# Learned estimates of DFT results

tetragonal BeZnS₂ [I4̄2d]; ML-DFT (r2SCAN); maximum TSM electromechanical coupling k² 0.1 %
tetragonal AlPd₂Hf₂Sb [I4̄2d]; ML-DFT (r2SCAN); maximum TSM electromechanical coupling k² 0.4 %
orthorhombic GaGdCaB₂O₇ [Cmm2]; ML-DFT (r2SCAN); maximum TSM electromechanical coupling k² 1.7 %
orthorhombic ThY₂SiON₄ [Cmc2₁]; ML-PBEsol+U; maximum TSM electromechanical coupling k² 3.7 %
triclinic GaInHgSe₃S [P1]; ML-r²SCAN+rVV10 and r²SCAN; maximum TSM electromechanical coupling k² 4.3 %
tetragonal MnZnP₂ [I4̄2d]; ML-DFT (r2SCAN); maximum TSM electromechanical coupling k² 0.2 %
SrCa3Ni4F16 [Cmc21]; ML-r²SCAN+U and HSE06; maximum TSM electromechanical coupling k² 1.2 %
trigonal TcCa₂Ge₂SbHO₁₁ [P3₁]; ML-DFT (r2SCAN); maximum TSM electromechanical coupling k² 1.0 %
cubic In₃Sb₅O₁₂ [I4̄3m]; ML-DFT (r2SCAN); maximum TSM electromechanical coupling k² 2.0 %
monoclinic PtFe₂Se₉ [P2₁]; ML-r²SCAN+rVV10 and r²SCAN; maximum TSM electromechanical coupling k² 0.6 %
CaZnO2 [P3121]; ML-DFT (r2SCAN); maximum TSM electromechanical coupling k² 32.4 %
trigonal RhCoAgF₆ [P312]; ML-r²SCAN+U and HSE06; maximum TSM electromechanical coupling k² 0.5 %